None of the values below was calculated or measured; each is a machine-learned estimate of what the named method would yield. Some random noise has been added.

For the S3BV complex in silicon, surrogate HSE06 gives the vacancy-dopant cluster binding energy (amount by which the neutral cluster lies below all its isolated neutral parts) as 9.1 eV.
Note on one W atom in an interstitial position and Ag substituting for Si in adjacent positions in the silicon lattice (remark: all defects neutral): pairwise binding energy with surrogate HSE06 is 1.6 eV.
In the surrogate HSE06 description of a vacancy whose nearest neighbours include one Se and one Be in germanium (remark: all defects neutral), the overall binding energy is 3.45 eV.
According to surrogate HSE06, the pair binding energy (energy of the isolated neutral defects minus that of the neutral pair) for one In atom in place of a host Ge atom and C at an interstitial site on neighbouring sites in SiGe, ordered as zinc blende (the real alloy is random) equals about 1.1 eV.
With the surrogate HSE06 functional, the pair stabilization energy (energy saved by combining two neutral defects into a neutral complex) for substitutional Fe next to the O interstitial in silicon works out to about 0.52 eV.
Note that the surrogate HSE06 neutral-pair binding energy for a single Co atom replacing Ge adjacent to Mg at a site normally held by Ge in SiGe is 0.57 eV.
For an interstitial Sc atom added to a complex of one vacancy and three C on adjoining lattice sites in Si (Fd-3m), we find the surrogate HSE06 interstitial trapping energy (energy before capture minus energy after, neutral charge states throughout) to be about 5.81 eV.
For a single S interstitial in the first coordination shell of Zn occupying one Si site in SiGe, ordered as zinc blende (the real alloy is random), surrogate HSE06 gives the pair binding strength (energy by which the neutral pair lies below its separate neutral constituents) as about 0.9 eV.
For the B2NV complex in germanium, we find the surrogate HSE06 cluster binding energy (isolated neutral vacancy and dopants minus the neutral cluster) to be 1.87 eV.
The short answer is that the surrogate HSE06 attachment energy (one extra neutral interstitial joining a neutral cluster, positive if bound) for F at an interstitial site bound to a single As4V defect in germanium is about 0.8 eV.
With exchange and correlation described by surrogate HSE06, the pair dissociation energy (energy needed to split the neutral pair into isolated neutral defects) for the nearest-neighbour configuration of Ga at a site normally held by Si and Cu on the Ge sublattice in SiGe, ordered as zinc blende (the real alloy is random) is 0.33 eV.
The surrogate HSE06 value of the neutral-state binding energy for an extra Nb atom between lattice sites adjacent to substitutional Sb on the Si site in SiGe, ordered as zinc blende (the real alloy is random) is 0.28 eV.
